Pt3Se2 (space group P-62m), (10-10) slab / ML-r2SCAN / work function Φ 5.24 eV
Mg2Am3As3O14 (space group R-3m) / ML-r2SCAN / predicted E_gap 0.34 eV
3C-metallic silver, single tellurium impurity atom / ML-r2SCAN / E_sol relative to the pure solute element 0.27 eV
Si2Se3S (space group C2), (001) slab / ML-r2SCAN+rVV10 / γ_surf 0.54 J m⁻²
AsOsSe (space group P2_1/c), (100) slab / ML-r2SCAN / ionization potential 5.25 eV
amorphous Al74Si14B12 oxide / ML-r2SCAN+rVV10 (remark: a learned potential made the glass) / Young's modulus (Y) 129 GPa
barium indium oxide (space group Pbcm) / ML-HSE06 / predicted E_gap 2.48 eV
Si3Ge12Te2O12 (space group R-3m) / ML-r2SCAN+rVV10 / predicted E_gap 1.18 eV
half-Heusler MgLiAs / ML-r2SCAN+rVV10 / m_h* 0.66 m_0
Ta3Nb21H16Ru40 (space group R-3) / ML-r2SCAN / intraband plasma frequency 2.81 eV
interface between Sc3In and ZnO(000-1) / ML-r2SCAN / interface energy per unit area -6.79 J m⁻²
a-Si8As17Te75 / ML-r2SCAN+rVV10 (remark: a learned potential made the glass) / mass density (ρ) 5.28 g/cm3
Mg3Zn2Si5N10 (space group Pc), (30-1) slab / ML-r2SCAN / γ_surf 2.16 J m⁻²
YTaO4(11-1) [P2/c] deposited on CaTiSiO5(100) [P2_1/c] / ML-r2SCAN+rVV10 with HSE06 band edges / VBO (YTaO4 − CaTiSiO5) 0.48 eV
Ta3Ga deposited on Al2O3 / ML-r2SCAN (remark: a learned potential made the glass; this method failed a lab check) / metal gate effective work function 3.98 eV
Zn16PbSn7Si8P32 (space group P-4), neutral Zn vacancy, Zn-rich / ML-r2SCAN / E_f 2.97 eV
ZnMgK2F6 (space group P4/mmm) / ML-r2SCAN (remark: without LO-TO splitting) / top zone-centre optical mode 515 cm⁻¹
ZnS0.3125Te0.6875/In0.8125Ga0.1875P on In0.8125Ga0.1875P(001) / ML-HSE06+SOC (remark: this method failed a lab check) / CBO (In0.8125Ga0.1875P − ZnS0.3125Te0.6875) -0.57 eV
Ta5B6(010) [Cmmm]/ThSiO4(100) [I4_1/amd] / ML-r2SCAN+rVV10 with HSE06 band edges (remark: this method failed a lab check) / Schottky barrier Φ_n 2.49 eV
SnMg14Se16 (space group I4/mmm) / ML-r2SCAN+rVV10 / predicted E_gap 0.55 eV
SnLaPb2RbSe5 (space group Cm), (001) slab / ML-r2SCAN / γ_surf 0.22 J m⁻²
Mg3In4N6 (space group P-3m1) / ML-r2SCAN / r2SCAN plasma frequency 1.16 eV
amorphous Ge20Sb15Se65 / an ML model of a learned potential / mass density (ρ) 4.41 g/cm3
Fe2CdTe4 (space group Pmn2_1), (010) slab / ML-r2SCAN / ionization potential 5.17 eV
hafnium(IV) oxide (space group Pa-3), (111) slab / ML-r2SCAN / ionization potential 7.22 eV
Au7Ga7InLiRa7O30 (space group P1) / ML-r2SCAN / predicted E_gap 2.20 eV
interface between NbPtSi and AlGaSb2(001) / ML-r2SCAN / interface energy per unit area 0.95 J m⁻²
Ge2TeS6 (space group C222_1) / ML-r2SCAN and r2SCAN+rVV10 / static relative permittivity 11.8
Ta39Cu25Hf21Ti15 metallic glass / ML-r2SCAN (remark: a learned potential made the glass) / formation energy 0.11 eV per atom
interface between HfPt3 and CdS(10-10) / ML-r2SCAN / interface energy per unit area 1.19 J m⁻²
Zn0.4375Mg0.5625S0.0625Se0.9375–In0.25Al0.25Ga0.5P heterointerface on a (001) InP substrate / ML-HSE06+SOC (remark: this method failed a lab check) / VBO (Zn0.4375Mg0.5625S0.0625Se0.9375 − In0.25Al0.25Ga0.5P) -1.03 eV
a-(SiO2)0.81(Al2O3)0.143(Ta2O5)0.03(Y2O3)0.018 / ML-r2SCAN (remark: a learned potential made the glass) / predicted E_g (with band tails) 4.38 eV